ML estimates (not first-principles results)

At the ML-r2SCAN+U level, CuDyO3 (Pnma, no. 62) (remark: without LO-TO splitting) shows an ω_max(Γ) of 642 cm^-1.

According to ML-r2SCAN+U+rVV10, FeN2H6Cl2 (C2/m, no. 12) (remark: without LO-TO splitting) has an ω_max(Γ) of 3548 cm^-1.

According to ML-HSEsol, Ba3In2P4 (Pnma) (remark: without LO-TO splitting) has an ω_max(Γ) of 322 cm^-1.

At the ML-r²SCAN level, RhPb2F8 (P-1, no. 2) (remark: without LO-TO splitting) shows an ω_max(Γ) of 580 cm^-1.

At the ML-r²SCAN level, Mo9Sn5Nb6 (R-3m, no. 166) (remark: without LO-TO splitting) shows an ω_max(Γ) of 276 cm^-1.

At the ML-r2SCAN+U level, V2HfO7 (C2/m) (remark: without LO-TO splitting) shows an ω_max(Γ) of 1056 cm^-1.

According to ML-r2SCAN+U, NbCrRa2O6 (Fm-3m, no. 225) (remark: without LO-TO splitting) has an ω_max(Γ) of 745 cm^-1.

At the ML-r2SCAN+rVV10 level, Co2TeS2 (R3m) (remark: without LO-TO splitting) shows an ω_max(Γ) of 375 cm^-1.

At the ML-r2SCAN+rVV10 level, MoPb2S4 (P-3m1) (remark: without LO-TO splitting) shows an ω_max(Γ) of 388 cm^-1.

At the ML-r²SCAN level, W3Hf5O19 (C2, no. 5) (remark: without LO-TO splitting) shows an ω_max(Γ) of 933 cm^-1.

At the ML-r²SCAN level, Bi14CrO24 (P1) (remark: without LO-TO splitting) shows an ω_max(Γ) of 838 cm^-1.

At the ML-PBEsol+U level, IrTiSr2S6 (Pmm2, no. 25) (remark: without LO-TO splitting) shows an ω_max(Γ) of 407 cm^-1.

At the ML-r2SCAN+rVV10 level, CaCsSe3 (P-1, no. 2) (remark: without LO-TO splitting) shows an ω_max(Γ) of 268 cm^-1.

According to ML-r2SCAN+U, AlGeWO6 (P4_2nm, no. 102) (remark: without LO-TO splitting) has an ω_max(Γ) of 874 cm^-1.

According to ML-r²SCAN, GaBa3N3 (Cm, no. 8) (remark: without LO-TO splitting) has an ω_max(Γ) of 594 cm^-1.

According to ML-r²SCAN, Ga2Ir (Fm-3m, no. 225) (remark: without LO-TO splitting) has an ω_max(Γ) of 186 cm^-1.

At the ML-r2SCAN+U level, PbMnB2O6 (R-3, no. 148) (remark: without LO-TO splitting) shows an ω_max(Γ) of 1256 cm^-1.

According to ML-r²SCAN, Si2O3Cl2 (R-3, no. 148) (remark: without LO-TO splitting) has an ω_max(Γ) of 1131 cm^-1.

According to ML-r2SCAN+U, SrCdNiP2O8 (P-1, no. 2) (remark: without LO-TO splitting) has an ω_max(Γ) of 1132 cm^-1.

At the ML-r²SCAN level, W3MnMg2S8 (R-3m, no. 166) (remark: without LO-TO splitting) shows an ω_max(Γ) of 407 cm^-1.

According to ML-r²SCAN, Y2GaRhO6 (P21/c) (remark: without LO-TO splitting) has an ω_max(Γ) of 654 cm^-1.

At the ML-r2SCAN+U level, ThAl3Ge3Mo2O18 (P1, no. 1) (remark: without LO-TO splitting) shows an ω_max(Γ) of 922 cm^-1.

According to ML-r²SCAN, NaZnB3H12 (R3, no. 146) (remark: without LO-TO splitting) has an ω_max(Γ) of 2551 cm^-1.

According to ML-r²SCAN, AgIn3TeAs2Se (P-4m2, no. 115) (remark: without LO-TO splitting) has an ω_max(Γ) of 215 cm^-1.

According to ML-r²SCAN, H3AlB2O6 (P-1, no. 2) (remark: without LO-TO splitting) has an ω_max(Γ) of 3568 cm^-1.

At the ML-r2SCAN+U level, Ti2Cr4O9 (Cc, no. 9) (remark: without LO-TO splitting) shows an ω_max(Γ) of 707 cm^-1.

According to ML-r2SCAN0, distrontium silicate (Pnma, no. 62) (remark: without LO-TO splitting) has an ω_max(Γ) of 981 cm^-1.

According to ML-r²SCAN, Fe5Si3 (C2/m, no. 12) (remark: without LO-TO splitting) has an ω_max(Γ) of 449 cm^-1.

At the ML-r2SCAN+rVV10 level, Ra4CuAsS3 (P63/mmc) (remark: without LO-TO splitting) shows an ω_max(Γ) of 245 cm^-1.

According to ML-r²SCAN, Na2CaSi2O8C (P6_322, no. 182) (remark: without LO-TO splitting) has an ω_max(Γ) of 1515 cm^-1.

According to ML-r²SCAN, IrVAs (P4/nmm, no. 129) (remark: without LO-TO splitting) has an ω_max(Γ) of 294 cm^-1.

At the ML-r²SCAN level, VSrAgS4 (Imma, no. 74) (remark: without LO-TO splitting) shows an ω_max(Γ) of 451 cm^-1.